Formula & Symmetry & Case & Method & Remark & Result \\
\hline
TiS$_{2}$(0001) grown on GeSe(100) & - & - & ML-r²SCAN+rVV10 & this method failed a lab check & work of separation (WoS) 0.4 J/m² \\
NbS$_{2}$/MoSSe monolayer (S side down) contact & - & - & ML-r²SCAN+rVV10 with HSE06 band edges & this method failed a lab check & barrier height Φ$_{Bn}$ 1.5 eV \\
Fe(110) on a VS$_{4}$(010) substrate & - & - & ML-r²SCAN+rVV10 with HSE06 band edges & this method failed a lab check & barrier height Φ$_{Bn}$ 1.2 eV \\
WSi$_{2}$(001) grown on In$_{2}$O$_{3}$(110) & - & - & ML-r²SCAN+rVV10 & this method failed a lab check & work of separation (WoS) 2.5 J/m² \\
In$_{2}$ZnSc & P4/mmm & - & ML-r²SCAN+rVV10 & - & E$_{form}$ -0.4 eV atom⁻¹ \\
Rh$_{35}$Sn$_{8}$Cu$_{5}$Ga$_{28}$La & C2/m & - & ML-r²SCAN & - & compression modulus 172 GPa \\
ThY$_{8}$P$_{6}$ & R$\bar{3}$ & - & ML-r²SCAN & - & bulk resistivity at room temperature 58 μΩ·cm \\
PbSnCr$_{2}$F$_{10}$ & P4$_{2}$/mmc & - & ML-r²SCAN+U+rVV10 & - & E$_{form}$ -2.8 eV atom⁻¹ \\
ZnGa2Se4 & I-4 & - & ML-r²SCAN+rVV10 & - & estimated band gap 2.0 eV \\
Ca$_{2}$TeS & P6$_{3}$/mmc & - & ML-r²SCAN+rVV10 & without LO-TO splitting & highest Γ-point phonon frequency 291 cm^-1 \\
InGeNbO$_{6}$ & P4$_{2}$nm & at T = 300 K & ML-r²SCAN & - & k$_{L}$ (no isotope scattering) 11 W m-1 K-1 \\
largely disordered CuHf on amorphous ZrO2 & - & - & ML-r²SCAN & a learned potential made the glass; this method failed a lab check & effective gate work function φ$_{m}$,eff 3.6 eV \\
CuTi$_{2}$Dy$_{2}$CO$_{10}$ & P$\bar{1}$ & v$_{\mathrm{O}}$ & ML-DD-RSH-CAM & further charges may be stable; 4f levels left out & (-/0) level relative to the valence band maximum 4.6 eV \\
MoBi$_{3}$CuLaO$_{10}$ & C2/m & - & ML-r²SCAN+U & - & E$_{form}$ -1.9 eV atom⁻¹ \\
β-(Al$_{0.375}$Ga$_{0.625}$)$_{2}$O$_{3}$/β-Al$_{0.25}$In$_{0.25}$Ga$_{1.5}$O$_{3}$ heterojunction, coherently strained to (010)-oriented β-Al$_{2}$O$_{3}$ & - & - & an ML model of a dielectric-dependent hybrid + SOC & this method failed a lab check & VBO (β-Al$_{0.75}$Ga$_{1.25}$O$_{3}$ − β-Al$_{0.25}$In$_{0.25}$Ga$_{1.5}$O$_{3}$) 0.0 eV \\
CuBaO$_{2}$ & P3$_{1}$21 & (0001) surface plane & ML-r²SCAN & - & valence band maximum below the vacuum level 3.3 eV \\